Compound, Space group, Method, Debye velocity [km s⁻¹]
BaSe3 (barium triselenide), "Pc, No. 7", ML-r2SCAN+rVV10, 1.7